Machine-learning estimates for real and hypothetical materials

According to ML-r²SCAN+rVV10, the 3R-ReTe₂ bilayer (remark: this method failed a lab check) has an interfacial work of separation of 0.338 J/m2.
At the ML-r²SCAN+rVV10 level, double-layer SbI₃ (remark: this method failed a lab check) shows an interfacial work of separation of 0.192 J/m2.
According to ML-r²SCAN+rVV10, bilayer Nb2PtSe6 (remark: this method failed a lab check) has an interfacial work of separation of 0.354 J/m2.
At the ML-r²SCAN+rVV10 level, double-layer LiClO₃ (remark: this method failed a lab check) shows an interfacial work of separation of 0.254 J/m2.
At the ML-r²SCAN+rVV10 level, double-layer ThS₃ (remark: this method failed a lab check) shows an interfacial work of separation of 0.279 J/m2.
According to ML-r²SCAN+rVV10, double-layer CuInP₂Se₆ (remark: this method failed a lab check) has an interfacial work of separation of 0.277 J/m2.
According to ML-r²SCAN+rVV10, double-layer TiSiS (remark: this method failed a lab check) has an interfacial work of separation of 0.469 J/m2.
According to ML-r²SCAN+rVV10, double-layer HfZrS₄ (remark: this method failed a lab check) has an interfacial work of separation of 0.274 J/m2.
According to ML-r²SCAN+rVV10, double-layer FeC₂N₂S₂ (remark: this method failed a lab check) has an interfacial work of separation of 0.217 J/m2.
At the ML-r²SCAN+rVV10 level, double-layer ZnLa₂S₄ (remark: this method failed a lab check) shows an interfacial work of separation of 0.372 J/m2.
At the ML-r²SCAN+rVV10 level, double-layer CuTeBr (remark: this method failed a lab check) shows an interfacial work of separation of 0.318 J/m2.
According to ML-r²SCAN+rVV10, double-layer CrSiTe₃ (remark: this method failed a lab check) has an interfacial work of separation of 0.274 J/m2.
According to ML-r²SCAN+rVV10, bilayer MgAl2Se4 (remark: this method failed a lab check) has an interfacial work of separation of 0.234 J/m2.
According to ML-r²SCAN+rVV10, bilayer Sr3Sm2O5Br2 (remark: this method failed a lab check) has an interfacial work of separation of 0.345 J/m2.
At the ML-r²SCAN+rVV10 level, double-layer LiNH₃Br (remark: this method failed a lab check) shows an interfacial work of separation of 0.303 J/m2.
According to ML-r²SCAN+rVV10, double-layer Re₃Te₄Cl (remark: this method failed a lab check) has an interfacial work of separation of 0.341 J/m2.
At the ML-r²SCAN+rVV10 level, double-layer MoO₂I₂ (remark: this method failed a lab check) shows an interfacial work of separation of 0.256 J/m2.
According to ML-r²SCAN+rVV10, double-layer NbNi₂Te₂ (remark: this method failed a lab check) has an interfacial work of separation of 0.376 J/m2.
At the ML-r²SCAN+rVV10 level, double-layer Nb₃RhSe₈ (remark: this method failed a lab check) shows an interfacial work of separation of 0.356 J/m2.
At the ML-r²SCAN+rVV10 level, bilayer LiReO2F4 (remark: this method failed a lab check) shows an interfacial work of separation of 0.296 J/m2.
According to ML-r²SCAN+rVV10, double-layer MgPN₃ (remark: this method failed a lab check) has an interfacial work of separation of 0.354 J/m2.
According to ML-r²SCAN+rVV10, double-layer V₂Se (remark: this method failed a lab check) has an interfacial work of separation of 0.489 J/m2.
At the ML-r²SCAN+rVV10 level, double-layer RuOCl₂ (remark: this method failed a lab check) shows an interfacial work of separation of 0.270 J/m2.
According to ML-r²SCAN+rVV10, double-layer Sr(OH)₂ (remark: this method failed a lab check) has an interfacial work of separation of 0.477 J/m2.
At the ML-r²SCAN+rVV10 level, double-layer Zr₂PS₂ (remark: this method failed a lab check) shows an interfacial work of separation of 0.327 J/m2.
At the ML-r²SCAN+rVV10 level, double-layer GePTe (remark: this method failed a lab check) shows an interfacial work of separation of 0.292 J/m2.
At the ML-r²SCAN+rVV10 level, double-layer GeH (remark: this method failed a lab check) shows an interfacial work of separation of 0.219 J/m2.
According to ML-r²SCAN+rVV10, bilayer SnBi2Te4 (remark: this method failed a lab check) has an interfacial work of separation of 0.310 J/m2.
According to ML-r²SCAN+rVV10, double-layer GaP (remark: this method failed a lab check) has an interfacial work of separation of 0.354 J/m2.
At the ML-r²SCAN+rVV10 level, bilayer TaS3 (remark: this method failed a lab check) shows an interfacial work of separation of 0.345 J/m2.
According to ML-r²SCAN+rVV10, double-layer CoI₂ (remark: this method failed a lab check) has an interfacial work of separation of 0.217 J/m2.
At the ML-r²SCAN+rVV10 level, double-layer MnAsSe₃ (remark: this method failed a lab check) shows an interfacial work of separation of 0.287 J/m2.